Rough figures, taken from calculations and perturbed at random

4H-SiC, first-neighbour pair formed by a single F interstitial and the F interstitial by approximate HSE06 (remark: the host may rearrange around F_i–F_i(+2)) -> transition level for +2/0 relative to the VBM 0.46 eV
wurtzite AlN, complex of hafnium replacing an aluminum atom and substitutional oxygen on the nitrogen sublattice by approximate HSE06 -> binding energy for E_F pinned at the valence band's top -0.53 eV
zinc-blende GaAs (F-43m), nearest-neighbour configuration of Li at an interstitial site and a single Ga atom replacing As by approximate HSE06 -> defect-pair binding energy for Ga_As(0) + Li_i(+1) → Ga_As–Li_i(+1) 0.41 eV
TiO2 (P42/mnm), F in interstitial configuration [-1], rutile by approximate HSE06 (remark: In r2SCAN a form with the displaced host atom further from the guest, or the host further rearranged, lies up to 0.2 eV below the lowest compact form) -> migration barrier (along [0 0 1]) 0.54 eV
tetragonal rutile SnO2, complex of Sb on the Sn site and the O vacancy by approximate HSE06 -> complex binding energy for total charge +1 0.21 eV
wurtzite GaN, one B atom in place of a host Ga atom and Mn occupying one Ga site side by side by approximate HSE06 -> +1/0 transition level relative to the CBM (downward) 2.62 eV
HfO2, Cr on interstitial sites, q = 0, polar orthorhombic, unpaired electrons: 2 by approximate r2SCAN (remark: If the spin changes on the way, to 4 unpaired electrons, the barrier in r2SCAN could be as low as 1.75 eV; If the spin changes on the way, to 4 unpaired electrons, the barrier in HSE06 could be as low as 1.60 eV) -> migration barrier (along [0 0 1]) 2.08 eV
α-Al2O3, nearest-neighbour configuration of Ca substituting for Al and a vacancy left by a missing O atom by approximate HSE06 -> binding energy of the pair in charge state +2 1.67 eV
Hf0.5Zr0.5O2 in hafnia's polar orthorhombic form, with Hf and Zr in alternate (001) planes, first-neighbour pair formed by a single N atom replacing O and Sr substituting for Hf by approximate HSE06 -> binding energy (positive if they attract) (N_O(+2) + Sr_Hf(-2) → N_O–Sr_Hf(0)) 1.29 eV
monoclinic ZrO2 (P21/c), N on O's site next to a vacancy of O by approximate HSE06 -> binding energy (positive if they attract) (Fermi level at mid-gap) 1.22 eV
β-Ga2O3, single Ti atom replacing Ga paired with the Zr_Ga substitutional defect at nearest-neighbour distance by approximate HSE06 -> Fermi-level-dependent binding energy at the host's own trapped hole's level -0.35 eV
alpha-quartz SiO2 (P3221), first-neighbour pair formed by H at an interstitial site and B at a site normally held by Si by approximate HSE06 -> binding energy (positive if they attract) (between neutral defects) 6.02 eV
zinc-blende SiGe (F-43m), nearest-neighbor pair of a missing Si atom and As at a Si site, an ordered alloy by approximate HSE06 (remark: As_Si–v_Si(-3) can rearrange into a lower defect) -> association energy for As_Si(+1) + v_Si(-3) + e⁻ → As_Si–v_Si(-3) 1.45 eV